Neural-network predictions (not calculations):

When K2ZnGeSe4 (space group I-4) is calculated with ML-DFT (r2SCAN), the predicted band gap is 2.17 eV.